Learned estimates of DFT results for materials that may not exist:

ZrOSe (space group P4/nmm, tetragonal) | ML-r2SCAN and r2SCAN+rVV10 | optical permittivity ε_opt 10.1
Y2MnSnO6 (space group C2/m, monoclinic) | ML-r2SCAN+U and HSE06 | optical permittivity ε_opt 3.98